At the ML-r²SCAN+rVV10 with HSE06 band edges level, a film of tetragonal PbClF(001) on trigonal SiO2(01-11) shows a valence band offset (PbClF relative to SiO2) of 1.3 eV.
At the ML-DFT (r2SCAN) level, the (100) surface of ZrP in I-43m shows an electron work function of 3.9 eV.
At the ML-hybrid DFT (HSE06) level, BaCaMgAs2 in Cmc2_1, No. 36 shows an optical dielectric constant of 7.9.
At the ML-r²SCAN+rVV10 level, non-crystalline Hf–Ge–As–Te (6 at.% Hf, 11 at.% Ge, 10 at.% As and 73 at.% Te) (remark: a learned potential made the glass) shows a Young's modulus E of 21 GPa.
At the ML-r²SCAN+U and HSE06 level, Mg3Mn4FeO8 in P2_12_12_1, No. 19 shows a total (electronic + ionic) dielectric constant of 14.
At the ML-DFT (r2SCAN) level, the YGa2/AlGaSb2(001) metal-semiconductor junction shows an interfacial energy of 0.4 J/m^2.
At the ML-DFT (r2SCAN) level, the (11-2) facet of BaYO(BO3) in C2, No. 5 shows an IP of 5.1 eV.
At the ML-DFT (r2SCAN) level, PtOs2Ga in Fm-3m shows a compression modulus of 296 GPa.
At the ML-r²SCAN+rVV10 with HSE06 band edges level, orthorhombic Fe3C(110)/cubic BP(100) (remark: this method failed a lab check) shows an n-SBH of 1.2 eV.
According to ML-HSE06+SOC, an In0.3125Ga0.6875As/Hg0.3125Zn0.6875S0.9375Se0.0625 heterostructure, strained to InP (001) (remark: this method failed a lab check) has a conduction band offset (Hg0.3125Zn0.6875S0.9375Se0.0625 relative to In0.3125Ga0.6875As) of 0.1 eV.
At the ML-r²SCAN+rVV10 level, a bilayer of Nb3SBr7 (remark: this method failed a lab check) shows an ideal work of separation of 0.25 J/m^2.
At the ML-DFT (r2SCAN) level, amorphous Ge53Al47 oxynitride with 36% N (remark: a learned potential made the glass) shows a formation energy per atom of -1.9 eV per atom.
According to ML-r²SCAN+rVV10, KNaBi2Ti2O8 in P21 has a compression modulus of 63 GPa.
According to ML-r²SCAN+U+rVV10, Rb2CoCl4 in P1 has an average electron effective mass of 41 m₀.
According to ML-r²SCAN+rVV10, amorphous S59Ti41 oxide (remark: a learned potential made the glass) has a Young's modulus E of 58 GPa.
According to ML-r²SCAN+rVV10 with HSE06 band edges, a film of tetragonal AgYTe2(100) on orthorhombic ZnSiAs2(100) has a valence band offset (AgYTe2 relative to ZnSiAs2) of -0.1 eV.
At the ML-DFT (r2SCAN) level, CsS2IO8 in C2/m, No. 12 shows an optical dielectric constant of 2.8.
According to ML-r²SCAN+rVV10, C13H16N4O3 in P-1, No. 2 has an effective mass of a hole (m*h) of 10 m₀.
At the ML-r²SCAN+U level, MgCa2O6 in Amm2, No. 38 (remark: without LO-TO splitting) shows a highest optical phonon frequency at Γ of 978 cm⁻¹.
At the ML-r²SCAN+rVV10 level, a (01-12)-oriented Ba2Zn(TeO3)3 surface in P3, No. 143 shows an E_surf of 0.5 J/m^2.
According to ML-r²SCAN, from the Fermi surface, CaV2In in R-3m, No. 166 has an average plasma frequency of 2.3 eV.
According to ML-r²SCAN+rVV10, Ba9Sc2Cu3Ag in R3, No. 146 has a shear modulus of elasticity of 7 GPa.
According to ML-DFT (r2SCAN), V5Ti3B in P6_3/mcm, No. 193 has a compression modulus of 154 GPa.
According to ML-HSE06+SOC, a GaAs0.8125P0.1875/GaP0.875Sb0.125 heterostructure, strained to GaAs (110) (remark: this method failed a lab check) has a conduction band offset (GaP0.875Sb0.125 relative to GaAs0.8125P0.1875) of 0.1 eV.